Surrogate-model predictions

According to ML-r2SCAN+rVV10, Fm-3m PaN(111) on P-1 In4Sn3O12(01-1) (remark: this method failed a lab check: work of separation) has a work of separation per unit area of 6.84 J/m².
According to ML-r2SCAN+rVV10, Re-ended rhenium diboride-type rhenium diboride (0001) covered by iron (110) (remark: this method has passed no lab check, and failed one on pairs that react) has an interface separation energy of 5.41 J/m².
According to ML-r2SCAN+rVV10, niobium (111) covered by V3S (101) has a work of separation per unit area of 3.94 J/m².
At the ML-r2SCAN+rVV10 level, I-43d Cu15Si4(100) on F-43m ScAuSn(100) (remark: this method failed a lab check: work of separation) shows a work of separation per unit area of 2.22 J/m².